* MnZr(AsO<sub>4</sub>)<sub>2</sub> (P-1): ML-r2SCAN+U hole effective mass 14.5 mₑ